Estimates, from a fitted model

For each compound: ML-estimated fundamental gap [electronvolts]; ML-estimated modulus of rigidity [GPa]
CsTi2F7: 5.28 27.4
Sr$_4$SbP$_{0.92}$Ge$_{0.08}$O: 1.44 31.5
Bi4 O12 Rb2 Zn5: 2.77 23.4
MnCu2PO4: 3.17 32.4
Ag1 Ga3 Te5: 1.19 18.9
Ba3ZrTe5: 0.83 18.4
Cs2 I6 Mo1 Na1: 1.97 6.3
Sn$_{0.9567}$Ge$_{0.0399}$Te: 0.23 20.8
O3SbSc3: 0.75 50
ZnGaInTe4 (I-4): 1.56 19.2
RbNa$_2$As$_{0.94}$P$_{0.06}$S$_4$: 3.04 8.7
Bi3 I1 Lu2 Te7: 0.52 18.2
TlTbTe$_{0.4}$S$_{1.6}$ (R$\bar{3}$m, No. 166): 1.64 24.5
Al1 As1 Ge1 Se1: 1.43 20.9
LiGa(IO3)4: 4.22 20.9
Fe$_{0.73}$Cu$_{2.27}$PSe$_4$: 1.41 23.9
P3 Pd1 Zn1: 1.09 49.1
Ca$_{0.7}$Zn$_{0.3}$Te (Fm$\bar{3}$m, No. 225): 2.01 20.6
C1 F1 O3 Pb1 Rb1: 4.30 17.0
Sr$_4$Mg$_{0.94}$Mn$_{0.06}$Re$_2$O$_{12}$: 2.10 62
InAl$_{0.96}$Ga$_{0.04}$Sb$_2$: 1.01 25.9
Cr1 I4 O1 Tl1: 0.94 8.5
Ba2 Hg1 S3: 2.43 21.4
As1 Br1 Cu6 S5 (F$\bar{4}$3m, No. 216): 1.51 26.6
La1 S6 Sc3: 1.86 38.5
Pr$_2$Sn$_{1.96}$Ti$_{0.04}$O$_5$S$_2$: 2.57 56
As3 Ca2 Cs1 O10: 4.79 29.6
Cs1 Mg1 Nd1 Te3: 2.11 11.6
Mn2 Te3 Zn1: 2.01 16.1
Ca1 Ge1 N2: 3.71 64
Cl6 Cs2 K1 Sb1: 3.19 7.6
Ni$_{0.96}$Zn$_{0.04}$As$_2$O$_6$ (C2/c, No. 15): 3.63 77